Calculated results with some random noise added

approximate HSE06 run on 4H-SiC, single O interstitial paired with Ti on the Si sublattice at nearest-neighbour distance finished: ε(+1/0) above the valence band maximum = 0.1 eV
approximate HSE06 run on β-Ga2O3, nearest-neighbor pair of Si replacing a Ga atom and Be on the Ga site finished: ε(+1/0) above the valence band maximum = 0.9 eV
approximate HSE06 run on CaF2 [Fm-3m], 1NN complex of one Na atom in place of a host Ca atom with a single F vacancy finished: transition level above valence band (+1/0) = 0.82 eV
approximate HSE06 run on HfZrO4 [Pc], La on Hf's site next to N on O's site, an ordered alloy finished: thermodynamic 0/-2 level above the valence band = 2.39 eV